Surrogate-model predictions

orthorhombic Si2N2O, F_i interstitial beside Ga substituting for Si | estimated HSE06 (remark: shallow levels aren't counted) | 0/-1 charge-state transition energy above the VBM 1.6 eV